Task: estimate the ML-PBEsol result for Bi$_{4}$MgBa$_{2}$ (space group Pnma).
Answer: bulk modulus 31.4 GPa

Q: What does ML-r²SCAN give for Sn$_{4}$Cu$_{4}$CaY$_{2}$ (space group Immm)?
A: The bulk modulus is 81 GPa.

Q: What does ML-r²SCAN give for ScLaO$_{3}$ (space group Pm$\bar{3}$m)?
A: The bulk modulus is 176 GPa.

Task: estimate the ML-r2SCAN+U result for PaMnCu$_{2}$O$_{6}$ (space group P1).
Answer: bulk modulus 141 GPa